compound & space group & system & functional & result \\
\hline
tetragonal CaRuPtSi₂ & I4̄m2 & (118)-oriented surface & ML-RPBE & adsorption energy of H by RPBE -0.47 eV \\
trigonal Fe₂Pt₃ & P3̄m1 & (0001)-oriented surface & an ML model of the study of adsorption in HSE06+D4 (starting from r²SCAN's structures) & adsorption energy of H by HSE06+D4 -0.19 eV \\
Y2Pt8Ag & Amm2 & (010) surface & ML-RPBE & adsorption energy of N by RPBE 0.40 eV \\
orthorhombic BaZn₂Zr₂O₇ & Cmc2₁ & (100)-oriented surface & an ML model of the study of adsorption in HSE06 (starting from r²SCAN's structures) & adsorption energy of H by HSE06 0.69 eV \\
cubic SiC & Fm3̄m & (100)-oriented surface & ML-RPBE & adsorption energy of O by RPBE 0.42 eV \\
tetragonal Ca₇Ta₃Si₇Ni₁₄PSe₇ & P4/nmm & (001)-oriented surface & ML-r2SCAN & adsorption energy of H by r2SCAN 0.37 eV \\
tetragonal Ru₂RhB₂ & I4/mmm & (103)-oriented surface & an ML model of the study of adsorption in HSE06 (starting from r²SCAN's structures) & adsorption energy of H by HSE06 -0.71 eV \\
monoclinic Ca₂Ni₃O₈ & C2/m & (001)-oriented surface & ML-r2SCAN & adsorption energy of H by r2SCAN -2.10 eV \\